Machine-learning estimates, not calculations

Crystal & Method & Remark & W_sep [J/m2] \\
\hline
Zr₅Al₃C(0001) [P6₃/mcm]/NaInSe₂(011̄2) [R3̄m] & ML-estimated r2SCAN+rVV10 & this method failed a lab check: work of separation & 2.25 \\
AuSn₄(110) [Ccce]/PdS(100) [P4₂/m] & ML-estimated r2SCAN+rVV10 & this method failed a lab check: work of separation & 1.67 \\
KLaO₂(101̄4) [R3̄m]/ZrO₂(111) [Fm3̄m] & ML-estimated r2SCAN+rVV10 & - & 0.61 \\
TaSi₂(0001) [P6₄22]/AlAs(111)A [F4̄3m] & ML-estimated r2SCAN+rVV10 & this method failed a lab check: work of separation & 1.64 \\
P6/mmm TaB2(0001) on R-3m Bi2Te3(0001) & ML-estimated r2SCAN+rVV10 & this method failed a lab check: work of separation & 2 \\
I41/amd Sn(110) on I4/mcm RbN3(112) & ML-estimated r2SCAN+rVV10 & this method failed a lab check: work of separation & 0.25 \\
P63/mmc Er(10-11) on Fm-3m BaF2(110) & ML-estimated r2SCAN+rVV10 & this method failed a lab check: work of separation & 0.92 \\
TiSi(210) [Pnma]/Rb₂O(100) [Fm3̄m] & ML-estimated r2SCAN+rVV10 & this method failed a lab check: work of separation & 0.5 \\